Neural-network predictions (not first-principles results)

ML-r2SCAN with HSE06's shift gives Zr₀.₈₅Si₀.₁₅O₂ glass (remark: a learned potential made the glass; this method failed a lab check) an estimated E_Tauc of 5.2 eV.

ML-r2SCAN with HSE06's shift gives HfO₂-SiO₂-SrO glass (35 mol% SiO₂ and 14 mol% SrO, balance HfO₂) (remark: a learned potential made the glass; this method failed a lab check) an estimated E_Tauc of 5.9 eV.

ML-r2SCAN with HSE06's shift predicts that amorphous La68Si21Zr11 oxide (remark: a learned potential made the glass; this method failed a lab check) has an estimated E_Tauc of 5.4 eV.

ML-r2SCAN with HSE06's shift predicts that Ge₆₇As₂₉S₄ glass (remark: a learned potential made the glass; this method failed a lab check) has an estimated E_Tauc of 0.4 eV.

ML-r2SCAN with HSE06's shift gives Hf₀.₄₄Si₀.₃Al₀.₂₆O₀.₇₅N₀.₇₅ glass (remark: a learned potential made the glass; this method failed a lab check) an estimated E_Tauc of 3.8 eV.

ML-r2SCAN with HSE06's shift predicts that Se₆₈Zr₂₆Ba₆ glass (remark: a learned potential made the glass; this method failed a lab check) has an estimated E_Tauc of 2.0 eV.

ML-r2SCAN with HSE06's shift gives Si₀.₆₇Mg₀.₃₃O₁.₂₄N₀.₂₉ glass (remark: a learned potential made the glass; this method failed a lab check) an estimated E_Tauc of 5.6 eV.

ML-r2SCAN with HSE06's shift gives La₂O₃-SiO₂-Al₂O₃-P₂O₅ glass (30.3 mol% La₂O₃, 11.4 mol% Al₂O₃ and 9.8 mol% P₂O₅, balance SiO₂) (remark: a learned potential made the glass; this method failed a lab check) an estimated E_Tauc of 6.4 eV.